Estimates, from a fitted model

compound | ML-estimated shear modulus [GPa]
potassium zinc chloride (KZnCl3) 8.8
bismuth phosphide (BiP) 22.7
Hg2NiSeO6 23.7
intermetallic Zr0.97Gd0.03 36.2
zirconium aluminum manganese carbide (Zr6AlMnC4) 103
Tl3Na4SbTe3S5 9.8
GeBRh2 77
ZrAs2O7 42.7
Be3As2 55
nickel magnesium fluoride (Ni0.9Mg0.1F2) 46.7
potassium cesium calcium fluoride (K0.6Cs0.4CaF3) 28.0
barium calcium boride (Ba0.5Ca0.5B4) 116
SnAg3Cd3Al3Se11 16.7
intermetallic La2Ga7Ni9Pd15 57
erbium potassium phosphide (Er0.6K0.4P1.67) (space group No. 191) 32.9
Nd5Ca2BrO9 52